ML-r2SCAN+rVV10 predicts that AsTlSbO₇ (P1̄) has a cell volume per atom of 12.7 Å3/atom.
ML-DFT-r2SCAN gives ordered Zr₀.₂Ti₀.₈Cu (P4/mmm) a cell volume per atom of 14.9 Å3/atom.
ML-r2SCAN+U predicts that Fe2TiRhO6 (Fm-3m) has a cell volume per atom of 10.5 Å3/atom.
ML-HSE06+D3 gives Li₂CaCdP₂ (P4̄m2) a cell volume per atom of 18.1 Å3/atom.
ML-DFT-r2SCAN gives Mn₂CoPt (P4/mmm) a cell volume per atom of 13.4 Å3/atom.
ML-DFT-r2SCAN predicts that Zn3Ga2Al3 (C222) has a cell volume per atom of 16.3 Å3/atom.
ML-r2SCAN+rVV10 gives Mg3H2Cl4 (C2) a cell volume per atom of 18.8 Å3/atom.
ML-r2SCAN+rVV10 gives ordered Rb₁.₅K₀.₅AgAs (P2₁) a cell volume per atom of 31.6 Å3/atom.
ML-r2SCAN+rVV10 gives In₃Sn₄Te₈ (C2/m) a cell volume per atom of 31.5 Å3/atom.
ML-r2SCAN+rVV10 gives AgBe₁₅Bi₈Sb₈ (C2) a cell volume per atom of 22.8 Å3/atom.
ML-r2SCAN+rVV10 gives ordered SrHf₀.₆Zr₀.₄As₂ (Pnma) a cell volume per atom of 24.7 Å3/atom.
ML-DFT-r2SCAN predicts that BaLaCuTe₃ (Pnma) has a cell volume per atom of 33.5 Å3/atom.
ML-DFT-r2SCAN gives ZrZn₂Al₅ (I4/mmm) a cell volume per atom of 16.1 Å3/atom.
ML-DFT-r2SCAN gives BiRhB₄ (Cmmm) a cell volume per atom of 11.8 Å3/atom.
ML-DFT-r2SCAN predicts that IrGe (Cmcm) has a cell volume per atom of 15.9 Å3/atom.
ML-r2SCAN+rVV10 predicts that Ca₄In₂CuO₃ (Cmc2₁) has a cell volume per atom of 18.3 Å3/atom.